Surrogate-model predictions

Ru(0001) on top of tetragonal BaTiO$_3$(100) was studied in surrogate r²SCAN+rVV10 (remark: this method failed a lab check: work of separation), where its work of separation equals 2 J/m². CuAl$_2$(110) on top of Sr(10$\bar{1}$0) was studied in surrogate r²SCAN+rVV10, where its work of separation equals 1.7 J/m². Within surrogate r²SCAN+rVV10, I4/m Nb5Te4(100) on C2/m SrBi2O4(100) (remark: this method failed a lab check: work of separation) is found to have a work of separation of 0.2 J/m². Li(100) on top of SiC$_2$N$_4$(100) was studied in surrogate r²SCAN+rVV10 (remark: this method failed a lab check: work of separation), where its work of separation equals 1.9 J/m². Zr(0001)/wolframite-structured MgWO$_4$(010) was studied in surrogate r²SCAN+rVV10 (remark: this method failed a lab check: a work of adhesion's change between two substrates), where its work of separation equals 2.3 J/m². Ti$_2$O(01$\bar{1}$1) on top of TbZn(100) was studied in surrogate r²SCAN+rVV10, where its work of separation equals 2.8 J/m². Within surrogate r²SCAN+rVV10, Cu$_{15}$Si$_4$(110) on top of PtAl(110) is found to have a work of separation of 3.3 J/m². Within surrogate r²SCAN+rVV10, TiN(001) on Nb2C(0001) (anti-CdI2 structure) (remark: this method has passed no lab check, and failed one on pairs that react) is found to have a work of separation of 3 J/m². Ti(0001)/matlockite-structured BiOCl(001) was studied in surrogate r²SCAN+rVV10 (remark: this method failed a lab check: a work of adhesion's change between two substrates), where its work of separation equals 2.1 J/m². Within surrogate r²SCAN+rVV10, CdP$_2$(100) on top of CaTiO$_3$(100) is found to have a work of separation of 0.8 J/m². La$_2$BiO$_2$(101) on top of SrCaGe(001) was studied in surrogate r²SCAN+rVV10 (remark: this method failed a lab check: work of separation), where its work of separation equals 1.3 J/m². I4mm BaSrTi2O6(110) [perovskite (100)] on P63/mmc MnTe(10-12) was studied in surrogate r²SCAN+rVV10, where its work of separation equals 0.9 J/m². Fd-3m MgCu2(110) on I4/mmm Sr2ZnN2(110) was studied in surrogate r²SCAN+rVV10 (remark: this method failed a lab check: work of separation), where its work of separation equals 1.7 J/m². LuIr$_2$(100) on top of MgAu(110) was studied in surrogate r²SCAN+rVV10, where its work of separation equals 2.7 J/m². Within surrogate r²SCAN+rVV10, ZrW$_2$(111) on top of YPt$_2$(111) is found to have a work of separation of 5.2 J/m². Within surrogate r²SCAN+rVV10, NiAl(110)/scheelite-structured SrMoO$_4$(001) (remark: this method failed a lab check: a work of adhesion's change between two substrates) is found to have a work of separation of 0.6 J/m².